Surrogate-model predictions

When the Hf_Si-V_Si pair in the +1 charge state in Si (diamond-cubic) is calculated with ML-r2SCAN, the energy barrier for diffusion (excluding formation) is 2.53 eV.